Predictions of a model fitted to DFT for possibly hypothetical materials:

ML-r2SCAN predicts that Sc4AlSiC [P63/mmc, no. 194] has a minimum plasma frequency of 1.7 eV.

ML-r2SCAN predicts that Np2AgSe6 [Immm] has a magnetization of 0.29 T.